Crystal & Space group & Case & Theory & Remark & Result \\
\hline
bilayer TaOCl2 & - & - & ML-r2SCAN+rVV10 & this method failed a lab check & work of adhesion (W$_{ad}$) 0.227 J m⁻² \\
triclinic BaMgTeIrO$_8$ & P1 & at a temperature of 300 K & ML-r²SCAN & - & isotope-pure lattice thermal conductivity (LTC) 4.1 W/m-K \\